ML estimates for real and hypothetical materials.

ML-r2SCAN+rVV10 with HSE06 band edges gives a NiSi(001) [Pnma]/K₃Sb(0001) [P6₃/mmc] stack (remark: this method failed a lab check) an n-SBH of -0.09 eV.

ML-r2SCAN+rVV10 with HSE06 band edges predicts that an Ir₂Si(100) [Pnma]/AlF₃(011̄2) [R3̄c] stack (remark: this method failed a lab check) has an n-SBH of 2.78 eV.

ML-r2SCAN+rVV10 with HSE06 band edges predicts that a ThN(100) [Fm3̄m]/TeO₃(112̄0) [R3̄c] stack (remark: this method failed a lab check) has an n-SBH of -0.22 eV.

ML-r2SCAN+rVV10 with HSE06 band edges predicts that a TbHg(110) [Pm3̄m]/Bi₂Se₃(0001) [R3̄m] stack, lattice match 2 (remark: this method failed a lab check; 4f levels left out) has an n-SBH of -0.69 eV.

ML-r2SCAN+rVV10 with HSE06 band edges predicts that a K(100) [Im3̄m]/MgGeAs₂(110) [I4̄2d] stack, lattice match 2 (remark: this method failed a lab check) has an n-SBH of 0.52 eV.

ML-r2SCAN+rVV10 with HSE06 band edges gives a Ta₅Ge₃(110) [I4/mcm]/AlPO₄(101̄2) [P3₁21] stack, lattice match 2 (remark: this method failed a lab check) an n-SBH of 2.61 eV.

ML-r2SCAN+rVV10 with HSE06 band edges gives a TaN(112̄0) [P6̄m2]/MgAs(010) [Pbca] stack (remark: this method failed a lab check) an n-SBH of 0.68 eV.

ML-r2SCAN+rVV10 with HSE06 band edges predicts that a Ta₂C(0001) [P3̄m1]/Sm₂O₂S(0001) [P3̄m1] stack (remark: this method failed a lab check; 4f levels left out) has an n-SBH of 0.76 eV.